Q: What does ML-r2SCAN+rVV10 give for CuAu(101) in contact with La2SiO5(100) (remark: this method failed a lab check)?
A: The ideal work of separation is 0.89 J m-2.

Q: What does ML-r2SCAN+rVV10 give for Pt3Sn(111) in contact with V-terminated V2AlC(0001) (remark: this method failed a lab check)?
A: The ideal work of separation is 4.97 J m-2.

Task: estimate the ML-r2SCAN+rVV10 result for Mg(0001) in contact with Hf-terminated HfB2(0001) (remark: this method failed a lab check).
Answer: ideal work of separation 2.65 J m-2

Task: estimate the ML-r2SCAN+rVV10 result for Sn(100) in contact with LiTaO3(11−20) (remark: this method failed a lab check).
Answer: ideal work of separation 0.52 J m-2

Task: estimate the ML-r2SCAN+rVV10 result for Zr(0001) in contact with Ta-terminated Ta2N(0001) (remark: this method failed a lab check).
Answer: ideal work of separation 4.61 J m-2

Task: estimate the ML-r2SCAN+rVV10 result for Ir(111) in contact with Mo-terminated Mo2B(001) (remark: this method failed a lab check).
Answer: ideal work of separation 6.03 J m-2

Q: What does ML-r2SCAN+rVV10 give for Ru(0001) on NaTaO3(010) (orthorhombic perovskite structure) (remark: this method failed a lab check)?
A: The ideal work of separation is 0.74 J m-2.

Task: estimate the ML-r2SCAN+rVV10 result for Tl(0001) in contact with YVO4(110) (remark: this method failed a lab check).
Answer: ideal work of separation 0.40 J m-2

Q: What does ML-r2SCAN+rVV10 give for Sr(001) in contact with corundum-structured Al2O3(11−20) (remark: this method failed a lab check)?
A: The ideal work of separation is 1.17 J m-2.

Task: estimate the ML-r2SCAN+rVV10 result for Ca(111) on LiNbO3(11−20) (lithium niobate structure) (remark: this method failed a lab check).
Answer: ideal work of separation 1.96 J m-2

Task: estimate the ML-r2SCAN+rVV10 result for Zn(0001) in contact with Li2SiO3(100) (remark: this method failed a lab check).
Answer: ideal work of separation 0.42 J m-2

Task: estimate the ML-r2SCAN+rVV10 result for Cd(0001) in contact with Zr-terminated SrZrO3(010) (remark: this method failed a lab check).
Answer: ideal work of separation 0.67 J m-2

Task: estimate the ML-r2SCAN+rVV10 result for Pt(001) on ZrC(001) (rock salt structure) (remark: this method failed a lab check).
Answer: ideal work of separation 3.69 J m-2

Task: estimate the ML-r2SCAN+rVV10 result for Ir(111) in contact with Ta-terminated Ta2N(10−11) (remark: this method failed a lab check).
Answer: ideal work of separation 5.80 J m-2

Task: estimate the ML-r2SCAN+rVV10 result for CuZn(110) in contact with HfN(001) (remark: this method failed a lab check).
Answer: ideal work of separation 2.51 J m-2

Q: What does ML-r2SCAN+rVV10 give for Al3Sc(111) in contact with BAs(110) (remark: this method failed a lab check)?
A: The ideal work of separation is 1.85 J m-2.

Q: What does ML-r2SCAN+rVV10 give for Ag(111) in contact with Pd2Si(11−21) (remark: this method failed a lab check)?
A: The ideal work of separation is 2.33 J m-2.

Q: What does ML-r2SCAN+rVV10 give for AgMg(110) on TaN(110) (rock salt structure) (remark: this method failed a lab check)?
A: The ideal work of separation is 2.57 J m-2.

Q: What does ML-r2SCAN+rVV10 give for Be(0001) in contact with ThO2(111) (remark: this method failed a lab check)?
A: The ideal work of separation is 0.97 J m-2.

Task: estimate the ML-r2SCAN+rVV10 result for Al3Sc(111) in contact with OsO2(110) (remark: this method failed a lab check).
Answer: ideal work of separation 3.71 J m-2

Q: What does ML-r2SCAN+rVV10 give for NiAl(110) in contact with Y2SiO5(−111) (remark: this method failed a lab check)?
A: The ideal work of separation is 1.15 J m-2.

Task: estimate the ML-r2SCAN+rVV10 result for Zn(0001) in contact with LaOCl(001) (remark: this method failed a lab check).
Answer: ideal work of separation 0.31 J m-2

Q: What does ML-r2SCAN+rVV10 give for Li(110) in contact with Ga-terminated Ti2GaC(0001) (remark: this method failed a lab check)?
A: The ideal work of separation is 2.06 J m-2.

Task: estimate the ML-r2SCAN+rVV10 result for Ag(111) in contact with TiSi-terminated Ti5Si3(10−11) (remark: this method failed a lab check).
Answer: ideal work of separation 2.29 J m-2

Task: estimate the ML-r2SCAN+rVV10 result for Os(0001) in contact with SnO(001) (remark: this method failed a lab check).
Answer: ideal work of separation 1.96 J m-2

Task: estimate the ML-r2SCAN+rVV10 result for Co(0001) in contact with MoSi2(101) (remark: this method failed a lab check).
Answer: ideal work of separation 4.09 J m-2

Q: What does ML-r2SCAN+rVV10 give for Ni(111) in contact with PdCoO2(01−12) (remark: this method failed a lab check)?
A: The ideal work of separation is 2.59 J m-2.

Task: estimate the ML-r2SCAN+rVV10 result for Pt(001) in contact with Sc2O3(110) (remark: this method failed a lab check).
Answer: ideal work of separation 1.50 J m-2

Q: What does ML-r2SCAN+rVV10 give for Cu3Au(111) in contact with ZnAl2O4(001) (remark: this method failed a lab check)?
A: The ideal work of separation is 0.84 J m-2.

Task: estimate the ML-r2SCAN+rVV10 result for V(110) in contact with RuSi(110) (remark: this method failed a lab check).
Answer: ideal work of separation 4.85 J m-2

Q: What does ML-r2SCAN+rVV10 give for RuAl(110) on La-ended La2SiO5(010) (X1 oxyorthosilicate structure) (remark: this method failed a lab check)?
A: The ideal work of separation is 1.10 J m-2.

Q: What does ML-r2SCAN+rVV10 give for Bi(0001) in contact with LiGaO2(100) (remark: this method failed a lab check)?
A: The ideal work of separation is 0.66 J m-2.